| Formula | Method | Remark | Barrier height ΦBn [eV] |
|---|---|---|---|
| Rh2Ge on O-terminated diamond(001) | ML-r²SCAN with HSE06 band edges | this method failed a lab check | 2.96 |
| Nb2Se3/Ga2AsSb (001) | ML-r²SCAN with HSE06 band edges | this method failed a lab check | 0.27 |
| Sm/AlAs (110) | ML-r²SCAN with HSE06 band edges | this method failed a lab check; 4f levels left out | 0.59 |
| YIn/AlGaN2 (0001) | ML-r²SCAN with HSE06 band edges | this method failed a lab check | 1.39 |
| ScNiGa2/AlAs (001) | ML-r²SCAN with HSE06 band edges | this method failed a lab check | 0.60 |
| YH2/GaN (0001) | ML-r²SCAN with HSE06 band edges | this method failed a lab check | 0.46 |
| ScRe2 on BP(001) | ML-r²SCAN with HSE06 band edges | this method failed a lab check | 0.83 |
| ZrGa2/BeTe (001) | ML-r²SCAN with HSE06 band edges | this method failed a lab check | 1.66 |
| HfSn/c-BN (110) | ML-r²SCAN with HSE06 band edges | this method failed a lab check | 3.07 |
| Mo2B on diamond(111) | ML-r²SCAN with HSE06 band edges | this method failed a lab check | 4.17 |
| HfGa3/InGaAs2 (110) | ML-r²SCAN with HSE06 band edges | this method failed a lab check | -0.10 |
| Ta2B/F-terminated diamond (111) | ML-r²SCAN with HSE06 band edges | this method failed a lab check | 0.68 |
| Cr3Si/F-terminated diamond (111) | ML-r²SCAN with HSE06 band edges | this method failed a lab check | 0.60 |
| Y5Si3/CdS (0001) | ML-r²SCAN with HSE06 band edges | this method failed a lab check | -0.39 |
| Nb4N5/InAlAs2 (110) | ML-r²SCAN with HSE06 band edges | this method failed a lab check | 0.61 |
| Ni2In/3C-SiC (110) | ML-r²SCAN with HSE06 band edges | this method failed a lab check | 0.67 |
| La3Se4 on 6H-SiC(000-1) | ML-r²SCAN with HSE06 band edges | this method failed a lab check | 2.06 |
| YPt2/6H-SiC (000-1) | ML-r²SCAN with HSE06 band edges | this method failed a lab check | 0.88 |
| AuCu3/AlP (001) | ML-r²SCAN with HSE06 band edges | this method failed a lab check | 0.81 |
| BaSi/β-Ga2O3 (-201) | ML-r²SCAN with HSE06 band edges | this method failed a lab check | -0.29 |
| V3Pd/6H-SiC (0001) | ML-r²SCAN with HSE06 band edges | this method failed a lab check | 0.73 |
| Ta2Si on c-BN(001) | ML-r²SCAN with HSE06 band edges | this method failed a lab check | 3.04 |
| ScAu/CdSe (0001) | ML-r²SCAN with HSE06 band edges | this method failed a lab check | -0.45 |
| TaC/GaN (0001) | ML-r²SCAN with HSE06 band edges | this method failed a lab check | 1.08 |
| VPt on AlGaN2(000-1) | ML-r²SCAN with HSE06 band edges | this method failed a lab check | 1.97 |
| NiSb2 on diamond(110) | ML-r²SCAN with HSE06 band edges | this method failed a lab check | 4.13 |
| ErPt2/GaSb (001) | ML-r²SCAN with HSE06 band edges | this method failed a lab check; 4f levels left out | 0.26 |
| AuPb2/Ge (110) | ML-r²SCAN with HSE06 band edges | this method failed a lab check | 0.68 |
| Hf2Ni/Si (001), with Ti segregation | ML-r²SCAN with HSE06 band edges | this method failed a lab check | 0.33 |
| PtGe/6H-SiC (0001) | ML-r²SCAN with HSE06 band edges | this method failed a lab check | 1.55 |
| WP2/Ge (110) | ML-r²SCAN with HSE06 band edges | this method failed a lab check | 0.50 |
| Zr2Ag/H-terminated diamond (111) | ML-r²SCAN with HSE06 band edges | this method failed a lab check | 4.48 |